# Neural-network predictions for real and hypothetical materials (not first-principles results)

formula; space group; theory; coefficient α of the linear-in-k spin splitting in the conduction band [eV Å]
Ni₂Zr₂₅Br₄₈; R3m, #160; ML-r2SCAN + SOC; 0.0714
KHfPSe₅; Pbcn, #60; ML-r2SCAN + SOC; 0.0000
Y₅O₄(RuO₃)₂Cl₃; C2/m, #12; ML-r2SCAN + SOC; 0.0000
Mg₂S₂Cl₃; C2, #5; ML-r2SCAN + SOC; 0.0669
Na3TaO4; I-43m; ML-r2SCAN + SOC; 0.0473
Si4H10BrO5P; P-1; ML-r2SCAN + SOC; 0.0000
Cs2BaW2O8; C2/c; ML-r2SCAN + SOC; 0.0000
FrRb2TlCl4; P2/m; ML-r2SCAN + SOC; 0.0000
Ca2ZnN2; I4/mmm; ML-r2SCAN + SOC; 0.0000
Cs₆Sr₄Hg₃SF₁₉; R3m, #160; ML-r2SCAN + SOC; 0.0791
BaMgCdS₃; Cmcm, #63; ML-r2SCAN + SOC; 0.0000
MgCdSnO₄; Imma, #74; ML-r2SCAN + SOC; 0.0000
SrLaAgS3; Pnma; ML-r2SCAN + SOC; 0.0000
HfSnCl₆; C2/m, #12; ML-r2SCAN + SOC; 0.0000
Ra₄ZrAs₄; P4₂/nmc, #137; ML-r2SCAN + SOC; 0.0000
NaTl(BH₄)₂; R3̄m, #166; ML-r2SCAN + SOC; 0.0000